Machine-learning estimates, not calculations

When substitutional Ag on the Hf site neighboring an interstitial H atom in HfO₂ (hafnium oxide) [No. 29] is calculated with ML-predicted hybrid DFT (HSE06) (remark: shallow levels aren't counted), the (2-/1-) double acceptor level below the conduction band is 4.45 eV.